Estimates for ideal, clean interfaces

ML-predicted r2SCAN+rVV10 gives Pnma Ni2Ge(001) on P3121 AlPO4(10-10) (remark: this method failed a lab check: work of separation) a work of separation per unit area of 0.77 J m⁻².

ML-predicted r2SCAN+rVV10 predicts that orthorhombic CsPbBr3(010) with a KMgH3(110) overlayer has a work of separation per unit area of 0.64 J m⁻².

ML-predicted r2SCAN+rVV10 gives CaF2(111) with a CaWO4(112) overlayer a work of separation per unit area of 0.93 J m⁻².

ML-predicted r2SCAN+rVV10 gives Re(0001) on top of rutile-structured RuO2(100) (remark: this method has passed no lab check, and failed one on pairs that react) an interface separation energy of 3.71 J m⁻².

ML-predicted r2SCAN+rVV10 predicts that PbSe(100) with a MgTe(10-10) overlayer has a work of separation per unit area of 0.43 J m⁻².

ML-predicted r2SCAN+rVV10 predicts that Im-3m Cr(100) on P-3m1 MgBr2(0001) (remark: this method failed a lab check: work of separation) has a work of separation per unit area of 0.2 J m⁻².

ML-predicted r2SCAN+rVV10 gives Cu2CdSnTe4(001) with an YZn(111) overlayer (remark: this method failed a lab check: work of separation) a work of separation per unit area of 2.37 J m⁻².

ML-predicted r2SCAN+rVV10 predicts that Pb(001) on top of B-terminated aluminium diboride-structured YB2(0001) (remark: this method has passed no lab check, and failed one on pairs that react) has an interface separation energy of 2.2 J m⁻².

ML-predicted r2SCAN+rVV10 gives TiRu(100) with a Cr5B3(112) overlayer a work of separation per unit area of 4.73 J m⁻².

ML-predicted r2SCAN+rVV10 predicts that Pb(111) on top of HfO2(001) (tetragonal zirconia type) (remark: this method failed a lab check: a work of adhesion's change between two substrates) has an interface separation energy of 0.45 J m⁻².

ML-predicted r2SCAN+rVV10 predicts that RuAl(110) on top of ruthenium diboride-structured RuB2(110) (remark: this method has passed no lab check, and failed one on pairs that react) has an interface separation energy of 4.26 J m⁻².

ML-predicted r2SCAN+rVV10 gives Ti2N(210) with a δ-NbN(100) overlayer a work of separation per unit area of 3.39 J m⁻².

ML-predicted r2SCAN+rVV10 predicts that P4/mbm Ta3B2(100) on I4/mmm TiH2(112) has a work of separation per unit area of 3.28 J m⁻².

ML-predicted r2SCAN+rVV10 gives KO(111) with a Dy(0001) overlayer (remark: this method failed a lab check: work of separation) a work of separation per unit area of 1.16 J m⁻².

ML-predicted r2SCAN+rVV10 predicts that La2TiO5(001) with a XeF4(10-2) overlayer has a work of separation per unit area of 1.46 J m⁻².

ML-predicted r2SCAN+rVV10 gives Os(0001) on top of FeSi-structured RhSi(001) (remark: this method has passed no lab check, and failed one on pairs that react) an interface separation energy of 4.05 J m⁻².

ML-predicted r2SCAN+rVV10 gives SrCeN2(10-14) with a BaF2(110) overlayer a work of separation per unit area of 0.71 J m⁻².

ML-predicted r2SCAN+rVV10 predicts that RuB2(001) with a Ta2Se(001) overlayer has a work of separation per unit area of 1.47 J m⁻².

ML-predicted r2SCAN+rVV10 predicts that rhombohedral MoS2(0001) with a NdPt2(100) overlayer (remark: this method failed a lab check: work of separation) has a work of separation per unit area of 1.2 J m⁻².

ML-predicted r2SCAN+rVV10 predicts that Cu3Au(100) with a Pd7Se4(100) overlayer has a work of separation per unit area of 2.87 J m⁻².

ML-predicted r2SCAN+rVV10 predicts that CuRhO2(10-14) with a NbTe4(110) overlayer (remark: this method failed a lab check: work of separation) has a work of separation per unit area of 0.92 J m⁻².

ML-predicted r2SCAN+rVV10 gives PdSb2(100) with a RuO2(100) overlayer a work of separation per unit area of 1.14 J m⁻².

ML-predicted r2SCAN+rVV10 predicts that Fm-3m InTe(100) on Fm-3m Th(100) has a work of separation per unit area of 2.12 J m⁻².

ML-predicted r2SCAN+rVV10 gives Fm-3m CoSi2(110) on P63/mmc C(0001) a work of separation per unit area of 0.36 J m⁻².

ML-predicted r2SCAN+rVV10 predicts that Pt(100) with a Ni3S2(01-12) overlayer has a work of separation per unit area of 3.54 J m⁻².

ML-predicted r2SCAN+rVV10 gives In2O3(100) with a ZrN(100) overlayer (remark: this method failed a lab check: work of separation) a work of separation per unit area of 2.01 J m⁻².

ML-predicted r2SCAN+rVV10 predicts that Pm-3m PrCd(111) on R-3m Ba3P2O8(0001) (remark: this method failed a lab check: work of separation) has a work of separation per unit area of 0.97 J m⁻².

ML-predicted r2SCAN+rVV10 gives P-43m Cu3NbSe4(100) on R-3m LiCoO2(10-14) a work of separation per unit area of 0.85 J m⁻².

ML-predicted r2SCAN+rVV10 predicts that Ba2ZnN2(001) with an AlB2-type YSi2(11-20) overlayer (remark: this method failed a lab check: work of separation) has a work of separation per unit area of 0.96 J m⁻².

ML-predicted r2SCAN+rVV10 gives MgCN2(01-12) with a CaS(100) overlayer a work of separation per unit area of 0.38 J m⁻².

ML-predicted r2SCAN+rVV10 gives NaCl(110) with a Nb5Se4(100) overlayer (remark: this method failed a lab check: work of separation) a work of separation per unit area of 0.24 J m⁻².

ML-predicted r2SCAN+rVV10 gives Pm-3m ScAl3(110) on R-3m Sb2Te3(0001) (remark: this method failed a lab check: work of separation) a work of separation per unit area of 1.09 J m⁻².